Compound, Space group, Method, Result
Ge2MoCo6Ni3, R3m, ML-r²SCAN, electrical resistivity times electron MFP 19.0 ×10⁻¹⁶ Ω m²
PuBi2Cs3S6, C2/m, ML-r2SCAN+rVV10, saturation magnetization 0.155 T